Estimated by a model fitted to DFT

ML-predicted HSE06 run on monoclinic ZrO2 [P21/c], first-neighbour pair formed by the C-on-Zr substitution and As occupying one Zr site (remark: shallow levels aren't counted) finished: +3/+2 ionization level above the VBM = 0.39 eV
ML-estimated HSE06 run on HfSiO4 [I41/amd], nearest-neighbour pair of Nb occupying one Si site and one N atom in an interstitial position (remark: shallow levels aren't counted) finished: +2/+1 charge-state transition energy above the VBM = 2.04 eV